ML-r2SCAN+U gives Tl2CuF4 (space group Pm) a formation energy per atom of -1.89 eV/atom.